Estimated by a model fitted to DFT

| formula | functional | remark | W_sep [J/m²] |
|---|---|---|---|
| cubic AuZn(100)/cubic VN(100) | ML-estimated r2SCAN+rVV10 | - | 1.49 |
| cubic RuAl(100)/tetragonal Nb3B2(100) | ML-estimated r2SCAN+rVV10 | - | 5.7 |
| cubic CoAl(100)/trigonal Mg3Nb6O11(0001) | ML-estimated r2SCAN+rVV10 | this method failed a lab check: work of separation | 1.73 |
| cubic Ag(110)/TiSi2(021) (Cmcm) | ML-estimated r2SCAN+rVV10 | - | 1.96 |
| Fm-3m NbN(100) on I-42d CdGeAs2(101) | ML-estimated r2SCAN+rVV10 | this method failed a lab check: work of separation | 0.66 |
| trigonal Sb2Te(0001)/hexagonal Ta5N6(0001) | ML-estimated r2SCAN+rVV10 | - | 1.72 |
| I4/mcm Mo2B(001) on P4/nmm SmSF(001) | ML-estimated r2SCAN+rVV10 | this method failed a lab check: work of separation | 2.57 |
| P63/mmc Cr2AlC(0001) on P4/mbm V3B2(100) | ML-estimated r2SCAN+rVV10 | - | 5.42 |
| hexagonal Hf5Ge3(10-10)/cubic BaO(100) | ML-estimated r2SCAN+rVV10 | this method failed a lab check: work of separation | 1.78 |
| hexagonal Sr(0001)/orthorhombic ScGe(001) | ML-estimated r2SCAN+rVV10 | - | 1.43 |
| cubic Mo(100)/tetragonal TaRu(111) | ML-estimated r2SCAN+rVV10 | - | 5.15 |
| cubic Mo3Ga(110)/cubic Na2Se(110) | ML-estimated r2SCAN+rVV10 | this method failed a lab check: work of separation | 1.64 |